Estimates, from a fitted model

Columns: ML-estimated volume per atom [Å³]; ML-estimated modulus of rigidity [GPa]; ML-estimated Debye temperature [K]; ML-estimated formation enthalpy [eV per atom]; ML-estimated modulus of compression [GPa]
Cd4Ge3 22.3 23.9 217 0.06 56
B2Re3S6 16.50 45.3 289 -0.57 80
ScSbH5CO4F 11.24 13.2 297 -1.46 27
Co3Gd2Si5 15.12 84 442 -0.72 140
LiGdI4 36.4 8.7 134 -1.53 17
Cr0.1Cd0.9P 21.8 28.0 254 -0.20 71
K6CaGe2O8 17.62 19.3 329 -2.17 45
Tm3Nb2Ag3Rh4 17.70 48.6 239 -0.48 140